Estimated by a model fitted to DFT

crystal & space group & system & functional & result \\
\hline
wurtzite AlN & P63mc & Ag on Al's site next to Sn on Al's site & estimated HSE06 & energy gain upon Ag_Al(-2) + Sn_Al(+1) → Ag_Al–Sn_Al(-1) 1.09 eV \\
monoclinic ZrO2 & - & extra, interstitial F atom beside an extra, interstitial Co atom & ML-HSE06 & binding energy evaluated at the host's own trapped hole's level -0.06 eV \\
monoclinic HfO2 & P21/c & Mg_Hf substitutional defect adjacent to the Fe_i defect & ML-HSE06 & complex binding energy for total charge +3 1.22 eV \\
β-Ga2O3 & - & As on O's site next to Zn on Ga's site & ML-estimated HSE06 & charge-neutral pair binding energy 2.1 eV \\
Hf0.5Zr0.5O2 in hafnia's polar orthorhombic form, with Hf and Zr in alternate (001) planes & - & K_Hf substitutional defect and B substituting for Hf side by side & surrogate HSE06 & binding energy when E_F lies at mid-gap 0.7 eV \\
4H-SiC & P63mc & one Be atom in place of a host Si atom directly beside the Se-on-Si substitution & surrogate HSE06 & complex binding energy for total charge 0 2.04 eV \\
diamond & - & Cd on the C site beside a B_C substitution & ML-predicted HSE06 & binding energy of the -1 complex 1.13 eV \\
alpha-quartz SiO2 & - & Ca_Si-Zn_Si pair & estimated HSE06 & neutral binding energy 2.95 eV \\
wurtzite GaN & P63mc & 1NN complex of an interstitial Li atom with Ge substituting for Ga & ML-predicted HSE06 & charge-neutral pair binding energy -0.47 eV \\
silicon & - & B atom occupying a Si site beside an As_Si substitution & estimated HSE06 & defect-pair binding energy for As_Si(+1) + B_Si(-1) → As_Si–B_Si(0) 0.37 eV \\
h-BN & P63/mmc & Ge-on-B substitution next to O at a site normally held by N & estimated HSE06 & binding energy for Ge_B(+1) + O_N(+1) → Ge_B–O_N(+2) -1.48 eV \\
rock-salt MgO & - & complex of In on the Mg site and Sc substituting for Mg & estimated HSE06 & neutral-state association energy 0.4 eV \\